Surrogate-model predictions

surrogate r2SCAN+rVV10 gives ZrGe2 (001) deposited on Nb3Si2 (100) an interfacial work of separation of 3.09 J m-2.

surrogate r2SCAN+rVV10 predicts that TiSi (001) deposited on CaMg2As2 (0001) (remark: this method failed a lab check: work of separation) has an interfacial work of separation of 1.26 J m-2.

surrogate r2SCAN+rVV10 gives Pt5Se4 (001) deposited on Cr3C2 (100) an interfacial work of separation of 2.75 J m-2.

surrogate r2SCAN+rVV10 gives Ta2C (0001) deposited on IrSi (101) an interfacial work of separation of 4.98 J m-2.

surrogate r2SCAN+rVV10 gives Sc2Te3 (001) deposited on Rb2HgO2 (001) an interfacial work of separation of 0.29 J m-2.

surrogate r2SCAN+rVV10 gives P6222 NbGe2(0001) on Im-3m Fe(110) an interfacial work of separation of 3.99 J m-2.

surrogate r2SCAN+rVV10 gives Hf(0001) on GeO2(110) (rutile structure) (remark: this method failed a lab check: a work of adhesion's change between two substrates) an interfacial work of separation of 3.16 J m-2.

surrogate r2SCAN+rVV10 gives AuSn (0001) deposited on Ni2Si (101) an interfacial work of separation of 2.4 J m-2.

surrogate r2SCAN+rVV10 gives YPt2 (100) deposited on Ru2Si (001) an interfacial work of separation of 3.4 J m-2.

surrogate r2SCAN+rVV10 gives Nb3B2 (110) deposited on YF3 (010) (remark: this method failed a lab check: work of separation) an interfacial work of separation of 1.06 J m-2.

surrogate r2SCAN+rVV10 gives Pm-3m TmAu(110) on F-43m AlP(110) (remark: this method failed a lab check: work of separation) an interfacial work of separation of 1.81 J m-2.

surrogate r2SCAN+rVV10 gives P6/mmm BaAg5(11-21) on P21/c MoO2(010) an interfacial work of separation of 1.16 J m-2.

surrogate r2SCAN+rVV10 gives hexagonal NbN (10-10) deposited on MoB2 (01-12) an interfacial work of separation of 2.67 J m-2.

surrogate r2SCAN+rVV10 gives Pmc21 AlGaN2(100) [wurtzite (11-20)] on Fm-3m RbF(100) an interfacial work of separation of 0.57 J m-2.

surrogate r2SCAN+rVV10 gives TaP (001) deposited on Mg3Sb2 (0001) (remark: this method failed a lab check: work of separation) an interfacial work of separation of 2.5 J m-2.

surrogate r2SCAN+rVV10 gives Ag (111) bonded to shcherbinaite-type V2O5 (001) (remark: this method failed a lab check: a work of adhesion's change between two substrates) an interfacial work of separation of 0.82 J m-2.